Machine-learning estimates, not calculations

GaAs, F-for-As substitution complexed with a Nb-for-Ga substitution by ML-DFT-HSE06 => complex binding energy (energy released on pairing) for E_F = E_v + E_g/2 0.93 eV
monoclinic HfO₂, Sr-for-Hf substitution complexed with a Cr interstitial by ML-DFT-HSE06 => complex binding energy (energy released on pairing) for (Sr_Hf–Crᵢ)′′ from Sr_Hf′′ + Crᵢ× 0.39 eV
4H-SiC (P6₃mc, No. 186), Ga-for-C substitution complexed with a P-for-Si substitution by ML-DFT-HSE06 => complex binding energy (energy released on pairing) for (Ga_C–P_Si)•• from Ga_C• + P_Si• 0.34 eV
α-quartz SiO₂, Ca-for-Si substitution complexed with a Li interstitial by ML-DFT-HSE06 => complex binding energy (energy released on pairing) for neutral defects 7.06 eV